Surrogate-model predictions

| crystal | symmetry | system | theory | diffusion barrier [eV] |
|---|---|---|---|---|
| Sc2O3 | Ia-3 | interstitial iron diffusion, bixbyite, charge +2 | surrogate r2SCAN | 1.39 |